Surrogate-model predictions

| Crystal | Case | Functional | Migration barrier [eV] |
|---|---|---|---|
| zinc blende GaSb | vacancy-mediated Si diffusion on the Ga sublattice, 1- charge state | ML-estimated HSE06 hybrid DFT | 1.82 |
| zinc blende ZnSe | migration of the Ru interstitial, 2+ charge state | surrogate r2SCAN meta-GGA | 1.11 |